Surrogate-model predictions

monoclinic ZrO2, As(Zr)-Cu(i) | estimated HSE06 (remark: shallow levels aren't counted) | E(2-/0) - E_VBM 4.24 eV
3C-GaP, Si(Ga)-Ta(Ga) | estimated HSE06 (remark: shallow levels aren't counted) | E(2+/3+) - E_VBM 0.45 eV
wurtzite AlN [P63mc], K(Al)-Re(Al) | estimated HSE06 (remark: shallow levels aren't counted) | E(0/+) - E_VBM 1.61 eV
4H-SiC [P63mc], Mg(Si)-F(i) | ML-HSE06 (remark: shallow levels aren't counted) | E(3-/-) - E_VBM 2.28 eV
cubic GaAs, Ga(As)-Re(Ga) | ML-HSE06 (remark: shallow levels aren't counted) | E(0/+) - E_VBM 0.12 eV
ordered Hf0.5Zr0.5O2 [Pc], Cd(Zr)-In(Hf), long-range-ordered alloy | ML-estimated HSE06 (remark: shallow levels aren't counted) | acceptor ionization energy (-/0) 0.87 eV
β-Si3N4, Si(N)-Sn(Si) | estimated HSE06 (remark: shallow levels aren't counted) | E(3-/-) - E_VBM 4.99 eV
rhombohedral AlLaO3 [R-3c], In(La)-K(i) | surrogate HSE06 (remark: shallow levels aren't counted) | E(-/+) - E_VBM 5.3 eV